# ML estimates for possibly hypothetical materials

* β-Al0.75In0.5Ga0.75O3/β-AlGaO3 on β-AlGaO3(−201): an ML model of a dielectric-dependent hybrid with spin–orbit coupling (remark: this method failed a lab check) conduction-band edge of β-AlGaO3 above that of β-Al0.75In0.5Ga0.75O3 0.80 eV